Estimates, from a fitted model

At room temperature, Cl2O3 has an ML-estimated electron affinity EA of 2.99 electron volts.